Surrogate-model predictions

| Compound | Case | Functional | Binding energy E<sub>b</sub> ((Ge<sub>C</sub>–V<sub>C</sub>)<sup>0</sup> from Ge<sub>C</sub><sup>0</sup> + V<sub>C</sub><sup>0</sup>, isolated defects minus complex) [eV] |
|---|---|---|---|
| 4H-silicon carbide | germanium–vacancy complex (Ge<sub>C</sub>–V<sub>C</sub>) | ML-predicted hybrid DFT (HSE06) | 1.24 |